According to ML-DFT-r2SCAN, trigonal Hf<sub>2</sub>O<sub>9</sub>Ra<sub>3</sub>Sc [P-3m1] has a Drude plasma frequency of 1.36 eV.

At the ML-DFT-r2SCAN level, Ti2Mn3Si [C2/m] shows a Drude plasma frequency of 2.17 eV.

At the ML-DFT-r2SCAN level, rhombohedral La<sub>2</sub>OsRu<sub>3</sub> [R-3m] shows a Drude plasma frequency of 3.86 eV.

According to ML-DFT-r2SCAN, orthorhombic EuNi<sub>2</sub>P<sub>4</sub> [Fddd] has a Drude plasma frequency of 2.29 eV.

At the ML-DFT-r2SCAN level, TiMn2Fe6Co15 [Pmmm] shows a Drude plasma frequency of 4.39 eV.

According to ML-DFT-r2SCAN, cubic Mg<sub>3</sub>Rh<sub>2</sub>Sc [Fd-3m] has a Drude plasma frequency of 3.17 eV.

At the ML-DFT-r2SCAN level, orthorhombic CoPt<sub>3</sub>Sn<sub>4</sub> [Cmce] shows a Drude plasma frequency of 3.94 eV.

According to ML-DFT-r2SCAN, orthorhombic CNY<sub>4</sub> [Imma] has a Drude plasma frequency of 2.51 eV.

According to ML-DFT-r2SCAN, orthorhombic CCaCo<sub>2</sub>Ge [Cmcm] has a Drude plasma frequency of 2.95 eV.

At the ML-DFT-r2SCAN level, CsIn4Ga3 [P4/mmm] shows a Drude plasma frequency of 4.48 eV.

According to ML-r2SCAN+rVV10, Y6BiTe5 [C2/m] has a Drude plasma frequency of 4.29 eV.

At the ML-DFT-r2SCAN level, tetragonal Rh<sub>5</sub>SiSn [P4/mmm] shows a Drude plasma frequency of 4.58 eV.